Compound  Symmetry  Functional  Predicted band gap [eV]
Cu2PtMg6  Immm  ML-DFT-r2SCAN  0.00
ZrBa2  P6/mmm  ML-r2SCAN+rVV10  0.00